HoLu4B8SbIr7Pd4 (C2); ML-r2SCAN; ħω of the lowest plasmon: 18.0 eV
Sc2PtGa4 (P-6m2); ML-r2SCAN; ħω of the lowest plasmon: 14.7 eV
SrSc2LaPt (P4/mmm); ML-r2SCAN; ħω of the lowest plasmon: 10.6 eV
Hf2Te7Pd7 (Pmna); ML-r2SCAN; ħω of the lowest plasmon: 16.2 eV
LaAg4In (F-43m); ML-r2SCAN; ħω of the lowest plasmon: 10.1 eV
La3Mg2Sc4Al4Au (I-4m2); ML-r2SCAN; ħω of the lowest plasmon: 12.4 eV
CuLa7 (Fm-3m); ML-r2SCAN; ħω of the lowest plasmon: 9.7 eV
BaMg2Ti3Ni3Ru9 (Cmcm); ML-r2SCAN; ħω of the lowest plasmon: 11.3 eV
YMoSn3 (P6_3/mmc); ML-r2SCAN; ħω of the lowest plasmon: 14.9 eV
Ba2YGa2 (P4/mbm); ML-r2SCAN; ħω of the lowest plasmon: 10.0 eV
Li8La4SnPd2 (C2/m); ML-r2SCAN; ħω of the lowest plasmon: 11.0 eV
SrPt5Si2 (Immm); ML-r2SCAN; ħω of the lowest plasmon: 16.2 eV
Ti5Co6Ni (Immm); ML-r2SCAN; ħω of the lowest plasmon: 15.1 eV
Hf2Pt3Ag (P4mm); ML-r2SCAN; ħω of the lowest plasmon: 11.9 eV
SrAgCo (P-6m2); ML-r2SCAN; ħω of the lowest plasmon: 7.8 eV
Cs4Sr3Zn3Si5 (P-43m); ML-r2SCAN; ħω of the lowest plasmon: 8.9 eV
BaHfCu2Pt2 (P-6m2); ML-r2SCAN; ħω of the lowest plasmon: 10.8 eV
LaCo2Zn5 (Immm); ML-r2SCAN; ħω of the lowest plasmon: 12.9 eV
Sr5Rh2Ga5 (C2/m); ML-r2SCAN; ħω of the lowest plasmon: 11.1 eV
Fe20Ga3Pd6 (Fm-3m); ML-r2SCAN; ħω of the lowest plasmon: 14.0 eV
MgGaBi2 (I4/mmm); ML-r²SCAN+rVV10; ħω of the lowest plasmon: 13.4 eV
CuRh2S4 (C2/m); ML-r2SCAN; ħω of the lowest plasmon: 21.5 eV
Hf3ZrC4 (Pm-3m); ML-r2SCAN; ħω of the lowest plasmon: 18.5 eV
YScFe2 (P4/mmm); ML-r2SCAN; ħω of the lowest plasmon: 12.9 eV
VCu2 (Cmme); ML-r2SCAN; ħω of the lowest plasmon: 12.4 eV
CaYZn2Si4 (Amm2); ML-r2SCAN; ħω of the lowest plasmon: 15.0 eV
Zr3PdPtAuMo3 (P-6); ML-r2SCAN; ħω of the lowest plasmon: 12.5 eV
Ca2Rh6B (Fm-3m); ML-r2SCAN; ħω of the lowest plasmon: 11.3 eV
MoRuSi (F-43m); ML-r2SCAN; ħω of the lowest plasmon: 19.8 eV
AuSb2As (Cm); ML-r2SCAN; ħω of the lowest plasmon: 15.7 eV
MgGeGa4 (Cmcm); ML-r2SCAN; ħω of the lowest plasmon: 14.1 eV
Cr2MoRh3 (P4/mmm); ML-r2SCAN; ħω of the lowest plasmon: 10.3 eV